Estimated by a model fitted to DFT

crystal  symmetry  system  theory  result
InGaZnO4  P2/m  Mg on Ga's site next to P on O's site, an ordered alloy  estimated HSE06  binding energy (Fermi level at the valence band's top) 2.22 eV
beta-Si3N4  -  complex of Ta in place of one Si atom and Y on the Si site  ML-predicted HSE06  binding energy (positive if they attract) (Ta_Si(-1) + Y_Si(-1) → Ta_Si–Y_Si(-2)) -0.13 eV
bixbyite Y2O3  -  Nb on Y's site next to Se on O's site  ML-predicted HSE06  neutral complex dissociation energy 0.79 eV
monoclinic HfO2  -  Sn_Hf substitutional defect and N on the O sublattice on neighbouring sites  ML-predicted HSE06  binding energy of the pair in charge state -3 -0.6 eV
rutile TiO2  -  Be_Ti substitutional defect adjacent to the Re-on-Ti substitution  ML-HSE06  binding energy (positive if they attract) (Be_Ti(-2) + Re_Ti(+2) → Be_Ti–Re_Ti(0)) 0.5 eV
m-ZrO2  -  Mo on Zr's site next to Sc on Zr's site  surrogate HSE06  fixed-charge binding energy for Mo_Zr(+2) + Sc_Zr(0) → Mo_Zr–Sc_Zr(+2) 0.18 eV
SiGe, ordered as zinc blende (the real alloy is random)  -  first-neighbour pair formed by a single As atom replacing Si and S substituting for Si  ML-estimated HSE06  binding energy (positive if they attract) (As_Si(+1) + S_Si(+1) → As_Si–S_Si(+2)) -0.16 eV
cubic diamond (C)  -  first-neighbour pair formed by one Si atom in place of a host C atom and a single Pd atom replacing C  estimated HSE06  binding energy associated with Pd_C(+1) + Si_C(0) → Pd_C–Si_C(+1) -0.05 eV